Estimated by a model fitted to DFT

* Fe (110)/Ti-terminated Ti2AlN (0001) (211 MAX structure) stack: ML-r2SCAN+rVV10 (remark: this method has passed no lab check, and failed one on pairs that react) work of interfacial separation per unit area 5.2 J m⁻²
* tetragonal CuMnAs (100) grown on orthorhombic GeSe (100): ML-r2SCAN+rVV10 (remark: this method failed a lab check: work of separation) interface separation energy 0.99 J m⁻²
* cubic CsF (110) grown on cubic KZnF3 (100): ML-r2SCAN+rVV10 interface separation energy 0.64 J m⁻²
* tetragonal HgCdTe2 (100) [zincblende (110)] grown on triclinic Te3SeO8 (001): ML-r2SCAN+rVV10 interface separation energy 0.28 J m⁻²
* rhombohedral Sb2Te2Se (0001) grown on rhombohedral KYS2 (0001): ML-r2SCAN+rVV10 interface separation energy 0.24 J m⁻²
* cubic Cs2TeCl6 (110) grown on post-perovskite CaPtO3 (110): ML-r2SCAN+rVV10 interface separation energy 0.67 J m⁻²
* cubic PdCu3 (100) grown on Co2Si-type Ni2Ge (101): ML-r2SCAN+rVV10 interface separation energy 3.37 J m⁻²
* hexagonal close-packed Os (10-10) grown on Cu3Au-type HfIr3 (100): ML-r2SCAN+rVV10 interface separation energy 6.43 J m⁻²
* B3 AlSb (110) grown on rhombohedral RbNdSe2 (10-14): ML-r2SCAN+rVV10 interface separation energy 0.48 J m⁻²
* rhombohedral SrSn2As2 (0001) grown on orthorhombic GeS (001): ML-r2SCAN+rVV10 (remark: this method failed a lab check: work of separation) interface separation energy 0.37 J m⁻²
* Pm-3m HfRu(100) on I4/mmm In(110): ML-r2SCAN+rVV10 interface separation energy 3.68 J m⁻²
* Pm-3n Mo3Si(110) on P63/mmc C(0001): ML-r2SCAN+rVV10 interface separation energy 1.02 J m⁻²
* bixbyite Dy2O3 (110) grown on monoclinic ScTaO4 (110): ML-r2SCAN+rVV10 interface separation energy 2.74 J m⁻²
* cubic Laves phase LuIr2 (100) grown on orthorhombic ZnGeN2 (010): ML-r2SCAN+rVV10 (remark: this method failed a lab check: work of separation) interface separation energy 3.06 J m⁻²
* cubic HfN (100) grown on tetragonal PdS (001): ML-r2SCAN+rVV10 (remark: this method failed a lab check: work of separation) interface separation energy 2.67 J m⁻²
* In (101)/MgTiO3 (0001) (ilmenite structure) stack: ML-r2SCAN+rVV10 (remark: this method failed a lab check: a work of adhesion's change between two substrates) work of interfacial separation per unit area 0.58 J m⁻²
* cubic CsAu (110) grown on tetragonal ZnSnAs2 (110): ML-r2SCAN+rVV10 interface separation energy 0.68 J m⁻²
* cubic RuAl (100) grown on cubic LaZn (100): ML-r2SCAN+rVV10 interface separation energy 4.47 J m⁻²
* cubic CuI (110) grown on rhombohedral RbLuSe2 (10-14): ML-r2SCAN+rVV10 interface separation energy 0.38 J m⁻²
* K (110)/N-terminated Ti3AlN (111) (antiperovskite structure) stack: ML-r2SCAN+rVV10 (remark: this method has passed no lab check, and failed one on pairs that react) work of interfacial separation per unit area 1.08 J m⁻²
* face-centered cubic Rh (100) grown on orthorhombic Ru2Si (001): ML-r2SCAN+rVV10 interface separation energy 4.84 J m⁻²
* tetragonal ZnSnP2 (110) grown on tetragonal AgAuF4 (110): ML-r2SCAN+rVV10 interface separation energy 0.97 J m⁻²
* P63/mmc Mg(0001) on Fm-3m ScSb(100): ML-r2SCAN+rVV10 interface separation energy 1.02 J m⁻²
* tetragonal GeO2 (110) grown on cubic GaSb (110): ML-r2SCAN+rVV10 interface separation energy 0.9 J m⁻²